ML-GGA-PBEsol predicts that tetragonal ZrVGe [I4/mmm] has an estimated energy gap of 0.00 eV.
ML-PBEsol+SOC gives MgAl2 [Fd-3m] a ρ(300 K) of 6.5 μΩ cm.